ML-r2SCAN predicts that a (010)-oriented surface of Ca₂As₂O₇ [C2/m] (from the bulk band edges) has an ionization potential of 6.25 eV.
ML-r²SCAN+rVV10 with HSE06 band edges gives orthorhombic Sr₂Si(100) on a cubic CaO(100) substrate a valence band offset of Sr₂Si with respect to CaO of 3.50 eV.
ML-r2SCAN predicts that Co₂MnSc₂S₆ [C2/m] (T = 300 K) has an isotopically pure lattice thermal conductivity of 2.31 W m-1 K-1.
ML-r2SCAN gives Rb₃GeSe₃ [C2/c] a B0 of 17.5 GPa.
ML-r2SCAN gives Lu₇SbSe₇ [F4̄3m] a room-temperature resistivity of 45.9 μΩ cm.
ML-r2SCAN gives amorphous yttrium hafnium niobium oxide (Y₀.₅₈Hf₀.₃₃Nb₀.₀₉O₁.₇₅₅) (remark: a learned potential made the glass) a static dielectric constant ε0 of 20.0.
ML-r²SCAN+U on a learned potential's paths gives scandium diffusing interstitially in Sc₅Mo₂O₁₂ [C2] (ion charge: 3, path: the easiest) a migration barrier Em of 1.85 eV.
ML-r2SCAN predicts that amorphous SiO2/HfO2 with an oxide layer of 50% Na and 50% V (remark: a learned potential made the glass; this method failed a lab check; the HfO2 is largely crystalline) has a Vth shift of -1.096 V.
ML-r2SCAN gives amorphous Co-Zn-Te (16 at.% Zn and 5 at.% Te, balance Co) (remark: a learned potential made the glass) a formation energy E_f of 0.11 eV atom⁻¹.
ML-r²SCAN+rVV10 predicts that a (13̄1)-oriented surface of Mg₄Sc₅In₃S₁₆ [P1] has a γ_surf of 0.75 J m-2.
ML-r²SCAN+rVV10 with HSE06 band edges gives cubic TmMg(111) deposited on tetragonal BaSrTi₂O₆(100) [perovskite (110)] (remark: this method failed a lab check; 4f levels left out) a Schottky barrier Φn of 0.05 eV.
ML-r2SCAN predicts that a Ga₃Cu/amorphous HfSiO₄ stack (remark: a learned potential made the glass) has an unrelaxed work of separation of 0.37 J m-2.